Ti$_2$CN (I4$_1$/amd), N vacancy diffusion, path: the easiest; ML-r2SCAN on a learned potential's paths; E$_{mig}$: 4.22 eV